Estimated by a model fitted to DFT

* Sr4As2O (110) [I4/mmm] with a bismuth oxytelluride (112) [I4/mmm] overlayer: ML-estimated r2SCAN+rVV10 W_sep 1 J m⁻²
* Ag2GeS3 (010) [Cmc21] with a tantalum disulfide (0001) [P63/mmc] overlayer: ML-estimated r2SCAN+rVV10 (remark: this method failed a lab check: work of separation) W_sep 0.3 J m⁻²
* tantalum diarsenide (20-1) [C2/m] with a protactinium (110) [I4/mmm] overlayer: ML-estimated r2SCAN+rVV10 W_sep 3.5 J m⁻²
* copper aluminum oxide (11-20) [R-3m] with a ScAl3C3 (0001) [P63/mmc] overlayer: ML-estimated r2SCAN+rVV10 W_sep 1.6 J m⁻²
* TmAu (110) [Pm-3m] with a SrMg (100) [Pm-3m] overlayer: ML-estimated r2SCAN+rVV10 W_sep 1.7 J m⁻²
* R-3m Al4C3(0001) on Fm-3m Rb2Te(111): ML-estimated r2SCAN+rVV10 W_sep 0.3 J m⁻²
* Pm-3m BaNbO3(100) on P-3m1 La2O3(0001): ML-estimated r2SCAN+rVV10 (remark: this method failed a lab check: work of separation) W_sep 1.3 J m⁻²
* trivanadium silicide (110) [Pm-3n] with a pentavanadium trisilicide (110) [I4/mcm] overlayer: ML-estimated r2SCAN+rVV10 W_sep 5.7 J m⁻²